Surrogate-model predictions

Q: What does surrogate HSE06 give for O in place of one Si atom beside substitutional B on the Si sublattice in 3C-SiC (remark: shallow levels aren't counted)?
A: The transition level for +1/0 relative to the VBM is 1.29 eV.

Q: What does ML-HSE06 give for interstitial Be paired with an O_i interstitial in monoclinic HfO2 (remark: shallow levels aren't counted)?
A: The position of the +3/+2 level above the VBM is 0.33 eV.

Q: What does estimated HSE06 give for As on O's site next to Fe on Ga's site in monoclinic Ga2O3?
A: The complex binding energy, As_O(+5) + Fe_Ga(0) → As_O–Fe_Ga(+5) is 0.29 eV.